Within ML-r²SCAN+U, barium indate (Ama2) is found to have a hole effective mass mp* of 1.0 m₀.
RbBe2Al7V2O18 (R-3m) was studied in ML-r2SCAN, where its predicted bandgap energy equals 3.3 eV.
R32 Ni3S2(10-11) on Fm-3m CaS(100), fit 2 was studied in ML-r²SCAN+rVV10 with HSE06 band edges (remark: this method failed a lab check), where its Schottky barrier height for electrons equals 1.7 eV.
Within ML-r²SCAN+rVV10 with HSE06 band edges, Pt3Sn(111) on YF3(111) (β-YF3 structure) is found to have a Schottky barrier height for electrons of 4.8 eV.
Within ML-r2SCAN, a neutral Ga vacancy in Ca2InGa2 (Cmmm) (Ga-rich) is found to have a formation energy E_f of 1.3 eV.
BiLaO4 (021) (C2/c) was studied in ML-r2SCAN, where its ionization potential equals 6.4 eV.
a-Sr11Sb32Te36S21 (at.%) was studied in ML-r²SCAN with HSE06's shift (remark: a learned potential made the glass; this method failed a lab check), where its predicted Tauc gap equals 1.1 eV.
cadmium metasilicate (0001) (R-3) (from the bulk band edges) was studied in ML-r2SCAN, where its ionization potential equals 5.2 eV.
Within ML-r²SCAN+U, CrK2CsO4 (I-42m) is found to have a modulus of elasticity in shear of 14 GPa.
Within ML-r²SCAN+rVV10, SrGeAs2Se8 (P-3) (at 300 K) is found to have a phonon thermal conductivity of the isotopically pure crystal of 0.4 W m-1 K-1.
Al4MgY2 (C2/m) was studied in ML-r2SCAN, where its modulus of elasticity in shear equals 50 GPa.
CuAuHo2 (P2_1/m) was studied in ML-r2SCAN, where its electron-phonon resistivity at 300 K equals 38 uOhm cm.
A dysprosium self-interstitial (Dy_i) in scheelite-type dysprosium vanadate was studied in ML-r²SCAN with HSE06 band edges (remark: further charges may be stable; 4f levels left out), where its (1+/0) thermodynamic transition level above the valence band edge equals 3.2 eV.
Within ML-r2SCAN, Ti3Sc2Si4 (P2_1/c) is found to have a plasma frequency ωp of 2.2 eV.
VTa2Ti (103) (Immm) was studied in an ML model of the study of adsorption in HSE06+D4 (starting from r²SCAN's structures), where its hydrogen adsorption energy E_ads at the HSE06-D4 level equals -1.2 eV.
the Si–Al0.5P0.5O1.45N0.36 interface was studied in ML-r²SCAN with hybrid band edges (remark: a learned potential made the glass; this method failed a lab check), where its conduction band offset (Al0.5P0.5O1.45N0.36 relative to Si) equals 2.6 eV.